MnFe$_2$(PO$_4$)$_2$ [P2$_1$/c, No. 14] | ML-r2SCAN+U | widest phonon gap: 280 cm-1